Surrogate-model predictions

quartz (SiO2) [P3221], 1NN complex of a single Al atom replacing Si with Ba occupying one Si site by ML-estimated HSE06 (remark: shallow levels aren't counted) => location of ε(0/-1) above the valence band edge 2.02 eV
ceria (CeO2) [Fm-3m], extra Fe atom between lattice sites in the first coordination shell of Re on the Ce sublattice by ML-estimated HSE06 (remark: shallow levels aren't counted) => +5/+4 ionization level above the VBM 1.97 eV
2H-MoS2, nearest-neighbour configuration of Be on the Mo sublattice and substitutional Na on the Mo site by estimated HSE06 (remark: shallow levels aren't counted) => -2/-3 thermodynamic level (from VBM) 1.16 eV
2H-WS2 [P63/mmc], complex of Ca in place of one W atom and Sb replacing a W atom by ML-HSE06 (remark: shallow levels aren't counted) => energy of the 0/-1 transition above the valence band top 0.15 eV
zinc-blende BAs, complex of Na in place of one B atom and a missing B atom by ML-estimated HSE06 (remark: shallow levels aren't counted) => transition level above valence band (+1/0) 0.02 eV
β-Ga2O3 [C2/m], complex of As in place of one O atom and Cl on the O site by estimated HSE06 (remark: shallow levels aren't counted) => transition level above valence band (+1/0) 2.29 eV
cubic diamond (C), substitutional phosphorus dopant adjacent to the vanadium interstitial by ML-HSE06 (remark: shallow levels aren't counted) => transition level above valence band (0/-1) 5.16 eV
fluorite CaF2, Be on Ca's site next to S on F's site by estimated HSE06 (remark: shallow levels aren't counted) => ε(+4/+3) referenced to the valence band edge 0.78 eV
monoclinic ZrO2, F on O's site next to Re on Zr's site by surrogate HSE06 (remark: shallow levels aren't counted) => ε(+3/+2) referenced to the valence band edge 2.58 eV
monoclinic HfO2, K on Hf's site next to N on O's site by estimated HSE06 (remark: shallow levels aren't counted) => ε(0/-2) above the valence band maximum 2.53 eV
4H-SiC, interstitial K next to interstitial Mn by ML-predicted HSE06 (remark: shallow levels aren't counted) => transition level above valence band (+2/+1) 1.61 eV
rock-salt MgO, Sc_Mg-Be_i pair by ML-estimated HSE06 (remark: shallow levels aren't counted) => E(+1/0) − E_VBM 6.04 eV
rutile SnO2 [P42/mnm], complex of I substituting for O and Fe occupying one Sn site at nearest-neighbour separation by ML-predicted HSE06 (remark: shallow levels aren't counted) => E(+3/+2) − E_VBM 0.53 eV
beta-Si3N4 [P63/m], complex of a La atom occupying a Si site and a Sn atom occupying a Si site by surrogate HSE06 (remark: shallow levels aren't counted) => thermodynamic charge transition level (+1/0) from the valence band 0.62 eV
In0.5Ga0.5As, with In and Ga in alternate (001) planes (the real alloy is mostly random), Ge on Ga's site next to interstitial Fe by estimated HSE06 (remark: shallow levels aren't counted) => energy of the +2/+1 transition above the valence band top 0.24 eV
α-Al2O3 [R-3c], substitutional La on the Al sublattice beside Fe on the Al site by ML-estimated HSE06 (remark: shallow levels aren't counted) => location of ε(+3/+2) above the valence band edge 0.05 eV
rutile TiO2, one Te atom in place of a host O atom immediately neighbouring substitutional Mn on the Ti site by estimated HSE06 (remark: shallow levels aren't counted) => transition level above valence band (+8/+7) 0.03 eV
hafnon, HfSiO4, complex of the In_Hf substitutional defect and one F atom in place of a host O atom at nearest-neighbour separation by surrogate HSE06 (remark: shallow levels aren't counted) => 0/-2 ionization level above the VBM 5.73 eV
antiferrodistortive SrTiO3, Hf occupying one Ti site next to the Ni_Ti substitutional defect by estimated HSE06 (remark: shallow levels aren't counted) => 0/-1 charge-state transition energy above the VBM 0.97 eV
hexagonal La2O3, Si on O's site next to Zn on La's site by ML-estimated HSE06 (remark: shallow levels aren't counted) => location of ε(+5/+3) above the valence band edge 2.26 eV
cubic Y2O3 [Ia-3], Al on Y's site next to Sn on Y's site by ML-predicted HSE06 (remark: shallow levels aren't counted) => thermodynamic charge transition level (+1/-1) from the valence band 3.96 eV
zinc-blende ZnS, 1NN complex of a single Mn atom replacing Zn with the Mn_Zn substitutional defect by surrogate HSE06 (remark: shallow levels aren't counted) => -1/-2 ionization level above the VBM 3.21 eV
wurtzite AlN, Sc on Al's site next to Y on Al's site by ML-estimated HSE06 (remark: shallow levels aren't counted) => 0/-1 ionization level above the VBM 5.48 eV
zinc-blende GaAs, S on As's site next to interstitial C by estimated HSE06 (remark: shallow levels aren't counted) => +1/0 thermodynamic level (from VBM) 0.65 eV
wurtzite BeO, nearest-neighbor pair of a missing Be atom and a Ta_Be substitution by estimated HSE06 (remark: shallow levels aren't counted) => transition level above valence band (-2/-3) 8.63 eV
zinc-blende BN, single Re atom replacing B directly beside a vacancy left by a missing N atom by ML-predicted HSE06 (remark: shallow levels aren't counted) => transition level for +2/+1 relative to the VBM 1.93 eV
wurtzite GaN [P63mc], sodium atom at an interstitial site beside lithium at a gallium site by ML-HSE06 (remark: shallow levels aren't counted) => E(0/-1) − E_VBM 0.59 eV
silicon, Cl_i-Ni_i pair by ML-predicted HSE06 (remark: shallow levels aren't counted) => energy of the +1/0 transition above the valence band top 1.02 eV
Hf0.5Zr0.5O2 in hafnia's polar orthorhombic form, with Hf and Zr in alternate (001) planes, W substituting for Zr immediately neighbouring the Be_Zr substitutional defect by ML-HSE06 (remark: shallow levels aren't counted) => ε(+4/+3) referenced to the valence band edge 0.17 eV
zinc-blende CdTe [F-43m], F interstitial as a nearest neighbour of the Ti-on-Cd substitution by ML-HSE06 (remark: shallow levels aren't counted) => transition level above valence band (+1/0) 1.14 eV
orthorhombic Si2N2O, vacancy left by a missing N atom next to the S-on-O substitution by estimated HSE06 (remark: shallow levels aren't counted) => location of ε(+1/0) above the valence band edge 2.96 eV
germanium, first-neighbour pair formed by the Li interstitial and Bi occupying one Ge site by ML-estimated HSE06 (remark: shallow levels aren't counted) => ε(+2/0) − E_V 0.58 eV